- LiSc3S4 (space group #65): ML-DFT-r2SCAN r2SCAN plasma frequency 4.23 eV
- Co4MoMn5 (space group #123): ML-DFT-r2SCAN intraband plasma frequency 3.39 eV
- Hf3MnN4 (space group #194): ML-r²SCAN, from the Fermi surface direction-averaged plasma frequency 2.92 eV
- Mg11MnSiIr3 (space group #19): ML-DFT-r2SCAN intraband plasma frequency 2.59 eV
- Mg2MnPd8 (space group #12): ML-DFT-r2SCAN intraband plasma frequency 3.31 eV
- YAu2ZnIn2 (space group Pnma): ML-DFT-r2SCAN intraband plasma frequency 4.21 eV
- Pd2AlCu (space group #129): ML-DFT-r2SCAN intraband plasma frequency 6.30 eV
- La2Co5Ga4 (space group Fmmm): ML-DFT-r2SCAN intraband plasma frequency 2.23 eV
- Zr2Ag3Ga5 (space group #36): ML-DFT-r2SCAN intraband plasma frequency 2.85 eV
- PrY5MoP7 (space group P31m): ML-DFT-r2SCAN intraband plasma frequency 1.58 eV
- ZrTi4Mg (space group Cmmm): ML-DFT-r2SCAN intraband plasma frequency 2.33 eV
- Ca3Ag (space group Pnma): ML-DFT-r2SCAN intraband plasma frequency 2.80 eV
- VNbMoCr (space group #216): ML-DFT-r2SCAN intraband plasma frequency 6.19 eV
- BeNb2Se4 (space group C2/m): ML-DFT-r2SCAN intraband plasma frequency 1.84 eV
- Co8Zn (space group #139): ML-DFT-r2SCAN intraband plasma frequency 6.19 eV
- Ca6Y2Zn3Ag3 (space group #12): ML-DFT-r2SCAN intraband plasma frequency 2.55 eV
- Zn9Si3Pd4Pt5 (space group #189): ML-DFT-r2SCAN intraband plasma frequency 4.47 eV
- YHfAl (space group P4/nmm): ML-DFT-r2SCAN intraband plasma frequency 3.09 eV
- TiAl16Zn2Co12Hg2 (space group #63): ML-DFT-r2SCAN intraband plasma frequency 2.99 eV
- Mg5Au2Ge (space group #38): ML-DFT-r2SCAN intraband plasma frequency 4.99 eV
- SrZr4Se8 (space group R-3m): ML-r²SCAN+rVV10 intraband plasma frequency 2.83 eV
- Zr2CoSi2 (space group #163): ML-DFT-r2SCAN intraband plasma frequency 2.12 eV
- V2MoTe6 (space group #12): ML-DFT-r2SCAN intraband plasma frequency 1.28 eV
- ZnPd12In3 (space group #123): ML-DFT-r2SCAN intraband plasma frequency 4.48 eV